amorphous hafnium oxide/PtTc interface by ML-r2SCAN meta-GGA (remark: a learned potential made the glass) -> unrelaxed work of separation 2.2 J/m²
amorphous zirconia/largely disordered SrAu interface, with 2 interfacial O atoms per nm² by ML-r2SCAN meta-GGA (remark: a learned potential made the glass) -> unrelaxed work of separation 2.9 J/m²
amorphous zirconia/AlSi interface, with 7 interfacial O atoms per nm² by ML-r2SCAN meta-GGA (remark: a learned potential made the glass) -> unrelaxed work of separation 3.4 J/m²
amorphous zirconia/crystalline NbZrN2 interface by ML-r2SCAN meta-GGA (remark: a learned potential made the glass) -> unrelaxed work of separation 2.4 J/m²
crystalline Ta3ZrN4 on amorphous HfSiO4 by ML-r2SCAN meta-GGA (remark: a learned potential made the glass) -> unrelaxed work of separation 0.7 J/m²
crystalline Hf3VN4 on amorphous Al2O3 with 4.5 O/nm² between them by ML-r2SCAN meta-GGA (remark: a learned potential made the glass) -> unrelaxed work of separation 4.5 J/m²
Re3Tl on amorphous SiO2 by ML-r2SCAN meta-GGA (remark: a learned potential made the glass) -> unrelaxed work of separation 0.2 J/m²
amorphous hafnium silicate/Bi3Co interface by ML-r2SCAN meta-GGA (remark: a learned potential made the glass) -> unrelaxed work of separation 0.1 J/m²
amorphous hafnium silicate/MoZr interface by ML-r2SCAN meta-GGA (remark: a learned potential made the glass) -> unrelaxed work of separation 2.4 J/m²
amorphous zirconia/CuHf interface by ML-r2SCAN meta-GGA (remark: a learned potential made the glass) -> unrelaxed work of separation 3.8 J/m²
largely disordered PdHf on amorphous HfSiO4 with 4.5 O/nm² between them by ML-r2SCAN meta-GGA (remark: a learned potential made the glass) -> unrelaxed work of separation 2.8 J/m²
amorphous hafnium oxide/largely disordered Ta3Ba interface by ML-r2SCAN meta-GGA (remark: a learned potential made the glass) -> unrelaxed work of separation 3.1 J/m²